Values estimated by a neural network for real and hypothetical materials (not calculations).

With ML-r2SCAN+rVV10, we obtain for TaLi$_{2}$ [Immm, orthorhombic] a volume of 15.6 Å^3/atom. Calculations on NbAg$_{4}$Zn [P4/mmm, tetragonal] with ML-r2SCAN yield a stiffness coefficient c$_{13}$ of 107 GPa.